Estimates, from a fitted model

For each compound: ML-estimated coefficient of linear thermal expansion [10⁻⁶ K⁻¹]; ML-estimated Debye θ [K]; ML-estimated hardness [GPa]; ML-estimated bulk modulus B [GPa]
Ti3In7Co intermetallic is 15.3 280 3.4 93
Nb0.2175Ta0.6525B2 (niobium tantalum boride) is 6.8 670 26 302
Co1.5Pt0.5 intermetallic is 12.5 360 2.0 209
Ba2LaO6P [C2/m] is 10.5 350 6.1 108
CoO7P2Pd is 9.2 400 7.1 69
O12Sc5Te2 is 8.8 490 8 127
CCaClNaO3 is 19.1 390 1.8 49.3